Estimates, from a fitted model

The ML-estimated band gap exhibited by Sr2VBiO6 [#2] is 2.64 electron volts.